Estimates, from a fitted model

For each compound: ML-estimated forbidden gap [electron-volts]; ML-estimated total thermal conductivity [W/(m K)]; ML-estimated Young modulus [GPa]; ML-estimated shear modulus G [GPa]
TbSr<sub>3</sub>S<sub>3</sub>F<sub>3</sub> | 3.1 1.69 100 39
Y<sub>2</sub>SrBaO<sub>5</sub> | 5.0 1.63 150 60
InBi2Se4Cl | 1.1 0.55 46 18
Ge<sub>0.986</sub>Bi<sub>0.014</sub>O<sub>2</sub> | 4.7 29.5 170 70
SrTi<sub>0.98</sub>Al<sub>0.02</sub>O<sub>3</sub> | 3.2 9.4 270 110
Ga<sub>2</sub>Se<sub>0.41</sub>Te<sub>2.59</sub> | 1.2 1.81 46 18
InLi<sub>3</sub>P<sub>2</sub> | 1.8 5.4 90 39
NiCu<sub>2</sub>BaO<sub>4</sub> | 1.2 3.53 100 37
Bi<sub>6</sub>Ga<sub>2</sub>MgGd<sub>8</sub>S<sub>25</sub> | 1.7 0.68 70 28
Al<sub>2</sub>MgSe<sub>4</sub> (space group I-4, #82) | 3.8 2.17 53 20
PdMnO<sub>2</sub> | 1.6 36.9 140 56
SrGeSe3 | 2.0 0.84 43 17
KEu<sub>0.92</sub>Ba<sub>0.08</sub>SiSe<sub>4</sub> | 1.4 0.94 31 12
Cs5InSe4 | 2.8 0.51 17 6.3
SiSe<sub>0.92</sub>S<sub>0.08</sub> | 1.7 2.69 44 18
AgCdCl<sub>3</sub> | 4.0 0.58 25 9
Rb2S0.1I6Se0.9 | 1.3 0.430 15 5.7
CuGdCaSe<sub>3</sub> | 2.0 1.25 67 27
Al<sub>0.69</sub>Zn<sub>0.31</sub>N | 4.5 20.1 280 110
Li<sub>3.7</sub>Cr<sub>1.3</sub>TeO<sub>6</sub> | 2.7 1.82 120 50
AsRhS | 1.3 14.2 230 90
TiBr2.85Cl0.15 | 1.6 0.94 24 9
Ga<sub>3</sub>AgGeS<sub>7</sub> (space group P6<sub>3</sub>, #173) | 2.9 1.05 62 24
BiTmSb<sub>2</sub>O<sub>8</sub> | 3.3 2.53 170 69